Estimated by a model fitted to DFT

At the estimated HSE06 level, the Au-on-C substitution paired with Cr at a site normally held by Si at nearest-neighbour distance in 4H-SiC (remark: shallow levels aren't counted) shows a thermodynamic charge transition level (-2/-3) from the valence band of 3.13 eV. At the ML-estimated HSE06 level, interstitial N beside a S atom occupying an O site in HfO2 (Pca21) (remark: shallow levels aren't counted) shows a ε(+5/+3) − E_V of 1.21 eV. At the surrogate HSE06 level, Pd at a Si site paired with a Te_Si substitution in diamond cubic Si (Fd-3m) (remark: shallow levels aren't counted) shows a (+1/0) level measured from the valence band maximum of 0.69 eV. According to surrogate HSE06, the Zn_Al-Cr_i pair in α-Al2O3 (remark: shallow levels aren't counted) has a transition level above valence band (+1/0) of 4 eV.